Estimated by a model fitted to DFT

- ZrO2 [P21/c], Fe migration by the vacancy mechanism, monoclinic, on Zr's site, paired with a vacancy of Zr, charge 0: estimated r2SCAN migration barrier 2.98 eV